Values estimated by a neural network for known or invented materials (not first-principles results)

Compound & Symmetry & Theory & Formation energy per atom [eV atom⁻¹] \\
\hline
Gd(OH)Se & P21/m & ML-r2SCAN meta-GGA & -2.2 \\